Estimates, from a fitted model

For each compound: ML-estimated atomic volume Ω [Å³/atom]; ML-estimated modulus of compression [gigapascals]; ML-estimated formation enthalpy [eV/at.]
Ca2ZnCu2(SO)2 | 14.8, 83, -1.75
H12Na5Cl2F4 | 12.5, 18.4, -1.21
NaSmS2O8 | 12.8, 61, -2.33
C8H6I2Cl2GeN4 | 16.4, 9.5, -0.05
Na2Ho2B2SO10 | 11.7, 95, -2.83
cubic CeSnCu2 (Fm-3m) | 19.9, 80, -0.44
CsErI3 | 43, 15.0, -1.63
Nb2Te4Br10O | 31, 13.9, -0.80